orthorhombic YGaO3 (Pnma) by ML-r2SCAN → clamped-ion dielectric permittivity ε(∞) 4.18
orthorhombic ZnInSi (Cmcm) by ML-r2SCAN → estimated electronic band gap 0.00 eV
cubic Sm3Al5O12 (Ia-3d), neutral Sm-site vacancy, Sm-rich by ML-r2SCAN → E_form 14.85 eV
C18H14Br4N2O6 (P-1) by ML-r²SCAN+rVV10 → effective hole mass 6.4 mₑ
monoclinic Li2GeO3 (C2/c) by ML-r2SCAN → estimated electronic band gap 5.02 eV
aramayoite (Ag3BiSb2S6) by ML-r2SCAN → effective mass of electrons 0.54 mₑ
trigonal ZrTi2Se6 (P-31m) by ML-r²SCAN+rVV10 → estimated electronic band gap 0.05 eV
trigonal KTl3Be2F8 (P-3m1) by ML-r2SCAN → formation energy from the elements -2.77 eV atom⁻¹
tetragonal CsNiAs(100) (P4/nmm) by ML-r²SCAN+rVV10 → surface energy γ 0.35 J m-2
Li3AgV4O12 (Im-3) by ML-HSE06 → estimated electronic band gap 1.86 eV
tetragonal ZnIn2SnSb4(114) (I-42m), from the bulk band edges by ML-r²SCAN+rVV10 → VBM depth below vacuum 4.63 eV
cubic ordered AlP0.125As0.875 (F-43m), substitutional Ge impurity at the As site by ML-HSE06 (remark: further charges may be stable) → E(0/−) - E_VBM 0.50 eV
rhombohedral Zn3FeCr8Se16 (R3m), temperature: 300 by ML-r2SCAN → isotope-pure κph at room temperature, averaged over directions (BTE, r2SCAN) 9.0 W/mK
tetragonal Ca2BaPbO4 (I-42m) by ML-r2SCAN → clamped-ion dielectric permittivity ε(∞) 4.51
orthorhombic CaSnS3 (Pnma) by ML-HSE06 with spin-orbit coupling where it matters, over all directions → effective mass of electrons 0.65 mₑ
EuSi2 in contact with InGaP2(001) by ML-r²SCAN with HSE06 band edges (remark: this method failed a lab check) → φBn 0.68 eV
PbTiO3/NaxAg1−xNbO3 (x = 0.5) heterostructure, coherently strained to (001)-oriented NdGaO3 by an ML model of a dielectric-dependent hybrid+SOC (remark: this method failed a lab check) → VBO (PbTiO3 − Na0.5Ag0.5NbO3) 0.39 eV
orthorhombic AuSn2Te3 (Pnma) by ML-r²SCAN+rVV10 → formation energy from the elements -0.17 eV atom⁻¹
Ti5Sn3 in contact with AlP(001) by ML-r2SCAN → interface energy 0.23 J m-2
amorphous B34H49N17 at 2.744 g/cm³ by ML-r2SCAN (remark: a learned potential made the glass) → DC dielectric constant 8.1
CaSi2O5 (Cmce), (112) surface, from the bulk band edges by ML-HSE06 → VBM depth below vacuum 7.80 eV
Sr5Mg2 (C2/c), (110) surface by ML-r2SCAN → work function Φ 2.66 eV
hexagonal ordered Ta2.5Nb2.5Se6 (P6_3/m) by ML-r²SCAN, quasi-harmonic to first order → direction-averaged linear expansion coefficient αL(300 K) computed with the r2SCAN functional 8.2 ppm/°C
La2Rh4Bi3Sb (P-4m2) by ML-r2SCAN → ħω_p 3.30 eV